Machine-learning estimates, not calculations

{"compound": "Pm-3m LaPb3(100) on Cmce KO(110)", "method": "ML-estimated r2SCAN+rVV10", "remark": "this method failed a lab check: work of separation", "work of separation per unit area [J m⁻²]": 0.9}
{"compound": "Ti8C5(01-12) deposited on GeS(100)", "method": "ML-estimated r2SCAN+rVV10", "remark": "this method failed a lab check: work of separation", "work of separation per unit area [J m⁻²]": 1.8}
{"compound": "Bi3Se4(0001) deposited on KPrO2(10-14)", "method": "ML-estimated r2SCAN+rVV10", "remark": "this method failed a lab check: work of separation", "work of separation per unit area [J m⁻²]": 0.4}
{"compound": "AgScO2(01-12) deposited on SnSe2(0001)", "method": "ML-estimated r2SCAN+rVV10", "work of separation per unit area [J m⁻²]": 0.5}
{"compound": "Sc(0001) on an Al-terminated Ta2AlC(0001) substrate", "method": "ML-estimated r2SCAN+rVV10", "remark": "this method has passed no lab check, and failed one on pairs that react", "interface separation energy [J m⁻²]": 3.1}
{"compound": "InTe(110) deposited on LaYO3(001)", "method": "ML-estimated r2SCAN+rVV10", "remark": "this method failed a lab check: work of separation", "work of separation per unit area [J m⁻²]": 1.2}
{"compound": "Y(0001) on LiTaO3(10−10) (lithium niobate structure)", "method": "ML-estimated r2SCAN+rVV10", "remark": "this method failed a lab check: a work of adhesion's change between two substrates", "interface separation energy [J m⁻²]": 2.1}
{"compound": "Zr3Te(100) deposited on PrCd(110)", "method": "ML-estimated r2SCAN+rVV10", "work of separation per unit area [J m⁻²]": 2.1}